ML-r²SCAN+rVV10 with HSE06 band edges gives Pm-3m NiAl(111) on C2/m BaBiO3(10-1) (remark: this method failed a lab check) a Schottky barrier Φn of -0.24 eV.
ML-DFT (r2SCAN) gives Zr4SiC3 (P63/mmc) a plasma frequency of 4.03 eV.
ML-DFT (r2SCAN) predicts that a-Si59Ni22Ga19 (remark: a learned potential made the glass; the modulus is about 15% above a fully relaxed glass's) has an E of 107 GPa.
ML-r²SCAN with HSE06 band edges gives nitrogen on the oxygen site (NO) in CuInW2O8 (copper indium tungsten oxide) (No. 15) (remark: further charges may be stable) a trap level Et − Ev (0/1-) of 0.31 eV.
ML-DFT (r2SCAN) gives the (01-12) surface of Li2V3TiN8 (lithium vanadium titanium nitride) (No. 166) a surface formation energy of 0.72 J m⁻².
ML-r²SCAN with HSE06 band edges predicts that a ScPd2Ga contact on O-terminated diamond(001) (remark: this method failed a lab check) has a Schottky barrier Φn of 3.48 eV.
ML-r²SCAN with HSE06's shift predicts that a-Ge62Te29Si9 (remark: a learned potential made the glass; this method failed a lab check) has an estimated Eg (Tauc) of 0.44 eV.
ML-DFT (r2SCAN) gives amorphous Si53Ta25Sr22 oxynitride with 32% N (remark: a learned potential made the glass) an E_form of -2.36 eV per atom.